* (011) WPt surface (space group Pmma): an ML model of the study of adsorption in HSE06+D4 (starting from r²SCAN+rVV10's structures) adsorption energy of O by HSE06+D4 -1.48 eV
* non-crystalline Y0.81La0.19O1.5: ML-r²SCAN+rVV10 (remark: a learned potential made the glass) density 5.30 g/cm³
* (001) LiZn2GaS4 surface (space group I-42m): ML-r²SCAN+rVV10 ionization energy 6.02 eV
* non-crystalline Hf0.6Mg0.25La0.15O1.675: ML-r²SCAN+rVV10 (remark: a learned potential made the glass) formation energy -3.59 eV/atom
* Y3ScO (space group Pm-3m): ML-r2SCAN phonon-limited resistivity at 300 K 75 μΩ cm
* ZnSe0.25Te0.75/Zn0.875Cd0.125S0.0625Se0.9375 on In0.4375Al0.5625P(001): ML-HSE06+SOC (remark: this method failed a lab check) electron barrier from the first layer into the second -0.59 eV
* single-layer α-In2Se3 (tetrahedral In down) on an Au (100) electrode: ML-r²SCAN+rVV10 unrelaxed work of separation 0.57 J/m²
* Ba2MgZnS4 (space group P212121), v_Zn defect: ML-r²SCAN+rVV10 with HSE06 band edges (remark: further charges may be stable) transition level above valence band (+1/0) 0.65 eV
* (100) La8Bi3Sb3 surface (space group C2): ML-r²SCAN+rVV10 surface energy 0.94 J/m2
* amorphous SiO2/HfO2 with an oxide layer of 75% Sc and 25% Ca: ML-r2SCAN (remark: a learned potential made the glass; this method failed a lab check; the HfO2 is largely crystalline) threshold shift -0.334 V
* VPd5S (space group P4/mmm), neutral Va_V defect, V-rich limit: ML-r²SCAN+rVV10 defect formation energy 1.70 eV
* Sr9Bi2Te6 (space group Cmc21): ML-r²SCAN+rVV10 bulk modulus 30.5 GPa
* amorphous Ge6Sb7Te77Se10: ML-r²SCAN+D3 (remark: a learned potential made the glass) formation energy 0.06 eV/atom
* non-crystalline silicon yttrium lanthanum oxynitride (Y/(Si+Y+La) = 0.13, La/(Si+Y+La) = 0.12, N/(N+O) = 0.4): ML-r²SCAN+rVV10 (remark: a learned potential made the glass) density 3.65 g/cm³
* Sr5Ca5Mg2 (space group C2/m): ML-r2SCAN plasma frequency 2.65 eV
* CuPd8Ga2 (space group C2/m): ML-r2SCAN plasma frequency 4.47 eV